* Cs3Co(NH3)2(CN)6 (space group P2): ML-r2SCAN+rVV10 effective mass of electrons 17.3 m_e